formula  space group  system  theory  remark  result
Fd-3m Co3O4(110)/R3m BaTiO3(11-20)  -  -  ML-r2SCAN+rVV10  this method failed a lab check  work of separation 2.5 J/m²
P63mc BeO(0001)A on Fd-3m Si(110), fit 3  -  -  ML-r2SCAN+rVV10 with HSE06 band edges  -  valence offset (film less substrate) -4.6 eV
MgZn on top of amorphous HfO2  -  -  ML-r2SCAN  a learned potential made the glass  unrelaxed work of separation 1.9 J/m²
SrCe2O4  Cmcm  -  ML-r2SCAN  -  shear modulus 46 GPa
Ag3ScCl6  R-3, rhombohedral  -  ML-r2SCAN+rVV10  -  shear modulus 9 GPa
Pt3Sn(111) on MgWO4(−111) (wolframite structure)  -  -  ML-r2SCAN+rVV10  this method failed a lab check  work of separation 0.7 J/m²
crystalline TaTi on amorphous Al2O3  -  -  ML-r2SCAN  a learned potential made the glass  unrelaxed work of separation 3.9 J/m²
Li4BaTe3  R-3m  (0001) surface  ML-r2SCAN+rVV10  -  surface energy 0.3 J/m2